Machine-learning estimates, not calculations

Within ML-predicted r2SCAN+rVV10, orthorhombic ZrSi2 (001) on top of tetragonal Mo3B2 (100) is found to have a work of separation of 4.38 J/m². cubic CoSi (100) on top of tetragonal MnPt (001) was studied in ML-predicted r2SCAN+rVV10, where its work of separation equals 3.58 J/m². Within ML-predicted r2SCAN+rVV10, rhombohedral Bi2Te2Se (0001) on top of rhombohedral SnSb2Te4 (0001) is found to have a work of separation of 0.3 J/m². orthorhombic CuSe2 (001) on top of orthorhombic SrCO3 (001) was studied in ML-predicted r2SCAN+rVV10 (remark: this method failed a lab check: work of separation), where its work of separation equals 0.37 J/m².